Neural-network predictions for materials that may not exist:

The Mg–Zn antisite pair in Mg3ZnO4 in Cm (charge: 0) was studied in ML-r2SCAN, where its antisite pair formation energy (nearby sites) equals -0.05 eV.
Within ML-r2SCAN, the La–Ca antisite pair in LaCaPO in R-3m (charge: 0) is found to have an antisite pair formation energy (nearby sites) of 0.50 eV.